Surrogate-model predictions

Within ML-HSE06, the Au-O pair (Au<sub>Si</sub>–O<sub>i</sub>) in 4H-carborundum is found to have an association energy for Fermi energy at the conduction band edge (positive if bound) of -0.81 eV.
Within ML-estimated HSE06, the C-Ni pair (C<sub>i</sub>–Ni<sub>i</sub>) in elemental silicon-I is found to have an association energy for Fermi energy at the valence band edge (positive if bound) of 0.73 eV.
The Ge-Si pair (GeZn–SiGa) in monoclinic indium gallium zinc oxide (InGaZnO<sub>4</sub>) in P2/m, no. 10 (atomically ordered alloy) was studied in ML-HSE06, where its association energy for Ge<sub>Zn</sub><sup>••</sup> + Si<sub>Ga</sub><sup>•</sup> ⇌ (Ge<sub>Zn</sub>-Si<sub>Ga</sub>)<sup>•••</sup> (positive if bound) equals -0.62 eV.
Within ML-estimated HSE06, the Si-Sn pair (SiZr–SnZr) in monoclinic zirconium(IV) oxide in P2<sub>1</sub>/c, no. 14 is found to have an association energy for Fermi energy at mid-gap (positive if bound) of 0.31 eV.
Within estimated HSE06, the Lu-N pair (Lu<sub>Hf</sub>–N<sub>i</sub>) in baddeleyite-type hafnium(IV) oxide is found to have an association energy for Lu<sub>Hf</sub>′ + N<sub>i</sub>′ ⇌ (Lu<sub>Hf</sub>-N<sub>i</sub>)′′ (positive if bound) of -0.07 eV.
Li on Ga's site next to Y on Ga's site in wurtzite GaN in P63mc was studied in ML-predicted HSE06, where its association energy for Li<sub>Ga</sub><sup>×</sup> + Y<sub>Ga</sub><sup>×</sup> ⇌ (Li<sub>Ga</sub>-Y<sub>Ga</sub>)<sup>×</sup> (positive if bound) equals 0.35 eV.
B on Al's site next to Te on N's site in wurtzite AlN in P63mc was studied in ML-predicted HSE06, where its association energy for neutral defects (positive if bound) equals 1.7 eV.
The In-vacancy pair (InLa–VLa) in hexagonal lanthanum sesquioxide was studied in ML-predicted HSE06, where its association energy for In<sub>La</sub><sup>×</sup> + Va<sub>La</sub>′′′ ⇌ (In<sub>La</sub>-Va<sub>La</sub>)′′′ (positive if bound) equals 0.21 eV.